Estimates, from a fitted model

Columns: ML-estimated formation enthalpy [eV/atom]; ML-estimated Debye temperature θ_D [K]; ML-estimated thermal conductivity [W m⁻¹ K⁻¹]; ML-estimated modulus of compression [GPa]
V0.65Ti0.35 is -0.03 294 15.6 140
manganese diantimonide (MnSb2) is -0.13 246 9.4 49
LiCaO2 (lithium calcium oxide) is -2.48 587 7.1 80
Co10Gd7 intermetallic is -0.20 229 8.5 80
O3RbW is -2.23 468 77 190
Ge3HBr13 is -0.66 114 0.70 7.7
Li4O6 (lithium oxide) is -1.22 598 3.73 51
Nd2OsO5 is -2.81 376 3.17 150